Throughout this document, values are a machine-learned model's estimates of what the named functional would produce, not calculations or measurements. Some random noise has been added.

For the Se-on-Si substitution at the interface of Si(001) with an overlayer of VN (remark: an idealized interface), the ML-estimated r2SCAN bulk-to-interface segregation energy is about -2.5 eV.
ML-estimated r2SCAN | Mo at an interstitial site at the interface between amorphous Sc0.9Hf0.1O1.55 and Si(001) (remark: an idealized interface; a learned potential made the glass) | segregation energy (best interface site versus semiconductor bulk, negative values favour pile-up) | about 0.5 eV
Note on one Sc atom in an interstitial position sitting between the VGe2 (CrSi2 type) film and the SiGe(110) surface (remark: an idealized interface): segregation energy with ML-estimated r2SCAN is about -3.1 eV.
Result for substitutional Sb at the interface of Ge(001) with an overlayer of NiGe (MnP type) (remark: an idealized interface), ML-estimated r2SCAN level, interface segregation energy: about -1.2 eV.
In the case of the O interstitial at the SiGe(001) face beneath a layer of Pt3Si (remark: an idealized interface), the bulk-to-interface transfer energy (dopant energy at the best interface site minus that in the semiconductor) from ML-estimated r2SCAN is -0.8 eV.
With the ML-estimated r2SCAN functional, the interfacial segregation energy for one C atom in place of a host Si atom at the junction of amorphous Lu0.8Ti0.2O1.6 and Si(001) (remark: an idealized interface; a learned potential made the glass) works out to -1.0 eV.
The ML-estimated r2SCAN segregation energy (energy change on moving the dopant from inside the semiconductor to its most stable interface site) for substitutional As on the Si site at the plane of contact between Cu and Si(111) (remark: an idealized interface) is -0.56 eV.
In the ML-estimated r2SCAN description of an interface between Ni2P (relaxed from COD 1537576) and Ge(111) containing the Ti interstitial (remark: an idealized interface), the segregation energy (best interface site versus semiconductor bulk, negative values favour pile-up) is -3.8 eV.
The short answer is that the ML-estimated r2SCAN segregation energy (energy change on moving the dopant from inside the semiconductor to its most stable interface site) for ZrOs on Si(001) with interstitial Au at the interface (remark: an idealized interface) is about -2.0 eV.
The short answer is that the ML-estimated r2SCAN segregation energy per atom (most stable interface position minus a position inside the semiconductor) for the H interstitial placed at the YGa2 (relaxed from COD 1523117)-on-Si(001) interface (remark: an idealized interface) is -1.47 eV.
With exchange and correlation described by ML-estimated r2SCAN, the segregation energy (energy change on moving the dopant from inside the semiconductor to its most stable interface site) for a substitutional Te atom at the interface of SiGe(001) with an overlayer of amorphous Dy0.9Si0.1O1.55 (remark: an idealized interface; a learned potential made the glass) is -0.86 eV.
ML-estimated r2SCAN segregation energy per dopant atom for the C interstitial at the junction of amorphous Lu0.8Nb0.2O1.7 and Ge(001) (remark: an idealized interface; a learned potential made the glass): -1.64 eV.
Here the segregation energy (best interface site versus semiconductor bulk, negative values favour pile-up) for W at an interstitial site at the interface of Ge(110) with an overlayer of Ta (remark: an idealized interface) is given by ML-estimated r2SCAN as about -3.4 eV.
Within ML-estimated r2SCAN, the solute segregation energy (energy with the dopant at its preferred interface site less that with it in the semiconductor) for Ge substituting for Si at the plane of contact between Ti3Rh5 (relaxed from COD 1523696) and Si(111) (remark: an idealized interface) comes to about 0.2 eV.
System: a single As atom replacing Si at the buried interface of Be (hcp)-covered SiGe(001) (remark: an idealized interface); functional: ML-estimated r2SCAN; best-site segregation energy (interface minus semiconductor interior): -1.06 eV.
Estimated best-site segregation energy for the C interstitial sitting between the ScSi film and the Ge(001) surface (remark: an idealized interface) (ML-estimated r2SCAN): -3.8 eV.
If you need the minimum segregation energy (interface minus semiconductor interior, at the most favourable site) for P on a host lattice site located at the Si(110)/Sc2Pt boundary (remark: an idealized interface), ML-estimated r2SCAN gives -1.0 eV.
